Output of a DFT surrogate for possibly hypothetical materials (not calculations)

| crystal | theory | remark | work of separation [J m-2] |
|---|---|---|---|
| Bi(01-12) (R-3m)/LaYO3(100) (Pnma) interface | ML-r2SCAN+rVV10 | this method failed a lab check | 0.53 |
| Ga2Te5(100) (I4/m)/SmSF(001) (P4/nmm) interface | ML-r2SCAN+rVV10 | this method failed a lab check | 0.27 |